Crystal  Symmetry  System  Theory  Energy to exchange two nearby atoms [eV]
TiFe<sub>3</sub>N<sub>4</sub>  R-3m  interchange of one Ti atom and one Fe atom, charge: 0  ML-DFT (r2SCAN)  -0.15
Ti<sub>5</sub>ScN<sub>5</sub>  C2/m  interchange of one Sc atom and one Ti atom, charge: 0  ML-DFT (r2SCAN)  0.11
InAlSb2  I-42d  Al and In on each other's sites, charge: 0  ML-r²SCAN+rVV10  0.07
CaCuInF7  C2/c  Cu and In on each other's sites, charge: 0  ML-DFT (r2SCAN)  0.49